MgRhAl in P-3m1
functional: ML-DFT (r2SCAN)
free-carrier plasma frequency: 5.9 eV

Y5Hf6Sc3Ni6Sn3 in P-43m
functional: ML-DFT (r2SCAN)
free-carrier plasma frequency: 1.6 eV

Co2AlSn in R-3m
functional: ML-DFT (r2SCAN)
free-carrier plasma frequency: 4.3 eV

Zr14PtGe in Cmmm
functional: ML-DFT (r2SCAN)
free-carrier plasma frequency: 2.8 eV

La4Li2S in Cmcm
functional: ML-DFT (r2SCAN)
free-carrier plasma frequency: 2.0 eV

Y2Ag2GeSi in P-6m2
functional: ML-DFT (r2SCAN)
free-carrier plasma frequency: 2.1 eV

Ta3MnMo2Ir6 in P1
functional: ML-DFT (r2SCAN)
free-carrier plasma frequency: 3.3 eV

La8P3Te3S in R-3m
functional: ML-r²SCAN+rVV10
free-carrier plasma frequency: 2.2 eV

FeIrP6 in C2/m
functional: ML-DFT (r2SCAN)
free-carrier plasma frequency: 1.2 eV

Al5Ga5Fe8Co20Ni2 in P1
functional: ML-DFT (r2SCAN)
free-carrier plasma frequency: 4.7 eV

LuNi2Ga2 in P4/nmm
functional: ML-DFT (r2SCAN)
free-carrier plasma frequency: 4.8 eV

Ca5Hf in Cmmm
functional: ML-DFT (r2SCAN)
free-carrier plasma frequency: 2.2 eV

TaFeRh2 in I4/mmm
functional: ML-DFT (r2SCAN)
free-carrier plasma frequency: 5.0 eV

Ca3In2Si4Ru6 in I4/mmm
functional: ML-DFT (r2SCAN)
free-carrier plasma frequency: 2.9 eV

Ta2CuNi3Sn6Pd12 in Pmc21
functional: ML-DFT (r2SCAN)
free-carrier plasma frequency: 2.9 eV

Sr2Os2S3O3 in Cmcm
functional: ML-DFT (r2SCAN)
free-carrier plasma frequency: 2.2 eV

In8Sn2O15 in C2/c
functional: ML-r²SCAN, from the Fermi surface
direction-averaged plasma frequency: 2.9 eV

Sc3MgNi12 in I4/m
functional: ML-DFT (r2SCAN)
free-carrier plasma frequency: 2.9 eV

Mg6ZnP in I4/mmm
functional: ML-DFT (r2SCAN)
free-carrier plasma frequency: 5.8 eV

AlRuSn4 in I4/mcm
functional: ML-DFT (r2SCAN)
free-carrier plasma frequency: 3.4 eV

Ba4AgBi in C2/c
functional: ML-DFT (r2SCAN)
free-carrier plasma frequency: 1.4 eV

Sr3Hf4CuPtRh in Pmc21
functional: ML-DFT (r2SCAN)
free-carrier plasma frequency: 2.3 eV

CaFe4Se8 in R-3m
functional: ML-DFT (r2SCAN)
free-carrier plasma frequency: 1.8 eV

Zr3Ti4Si2N4 in P4/mmm
functional: ML-DFT (r2SCAN)
free-carrier plasma frequency: 3.6 eV